Estimates from a network trained on simulations for materials that may not exist (not first-principles results):

Compound; Symmetry; Functional; Electron effective mass [mₑ]
monoclinic Ba₃V₆Sn₅N₈O₄₅; Pc, No. 7; ML-r2SCAN+rVV10; 20
monoclinic calcium magnesium gallium nitride (CaMg₂Ga₂N₄); Cm, No. 8; ML-HSE06 with spin-orbit coupling where it matters, over all directions; 0.25
monoclinic lithium lanthanum titanium oxide (LiLaTiO₄); P2/m, No. 10; ML-r2SCAN meta-GGA; 1.1
hexagonal Li₄Si₂Ag₂GeF₁₈; P6₃mc, No. 186; ML-r2SCAN meta-GGA; 0.7
tetragonal Ge₂H₁₀Cl₂N₂Co; P4/mnc, No. 128; ML-r2SCAN+rVV10; 7
trigonal scandium tin ruthenium oxide (ScSnRuO₆); P3̄1c, No. 163; ML-r2SCAN meta-GGA; 2.6
trigonal rhodium titanium fluoride (Rh₂TiF₆); P3̄m1, No. 164; ML-r2SCAN+U+rVV10; 4
monoclinic cesium potassium hafnium fluoride (CsKHfF₆); P2₁/c, No. 14; ML-r2SCAN meta-GGA; 0.6
C5H6N6O4; P-1; ML-r2SCAN+rVV10; 7
orthorhombic KSe (dipotassium diselenide); P2₁2₁2₁, No. 19; ML-r2SCAN+rVV10; 0.7
monoclinic thallium oxide (TlO₄); Cc, No. 9; ML-r2SCAN+rVV10; 6
SrMg2O3; Pmmn; ML-r2SCAN+rVV10; 0.4
triclinic copper cadmium fluoride (CuCdF₅); P1̄, No. 2; ML-r2SCAN meta-GGA; 4
orthorhombic HgSiSe₃; Pnma, No. 62; ML-r2SCAN, without spin-orbit coupling, over all directions; 0.4
triclinic C₁₁H₁₂BrF₃N₂O₂RuS; P1̄, No. 2; ML-r2SCAN+rVV10; 8
orthorhombic Li₄O(O₂); Pnma, No. 62; ML-r2SCAN meta-GGA; 1.3